# Learned estimates of DFT results for possibly hypothetical materials (not first-principles results)

ML-DFT (r2SCAN) run on Rh3Ni2In9MnK [C2/m] finished: formation enthalpy = -0.3 eV per atom
ML-r2SCAN with HSE06 band edges run on RhBiSe [P213], F_Se center, defect formation energy minimized over growth conditions (remark: further charges may be stable) finished: E_form (EF at midgap) = 1.3 eV
ML-hybrid DFT (HSE06) run on PtK2H6 [Fm-3m] finished: electronic part of the relative permittivity (εel) = 2.7
ML-DD-RSH-CAM run on Ga2CaAs2 [R-3m], Mo_As center (remark: further charges may be stable) finished: charge-state transition level (+/0) referenced to the VBM = 0.0 eV